Estimated by a model fitted to DFT

With ML-predicted DFT-HSE06, we obtain for the Crᵢ–Si(Hf) center in monoclinic hafnium(IV) oxide in P2₁/c, #14 (remark: shallow levels aren't counted) a (+3/+2) triple donor level above the valence band of 2.19 eV.